Surrogate-model predictions

Within estimated r²SCAN+rVV10, P42/mnm IrO2(110) on Pm-3m Cu3Au(111) is found to have a W<sub>sep</sub> of 2.08 J m-2.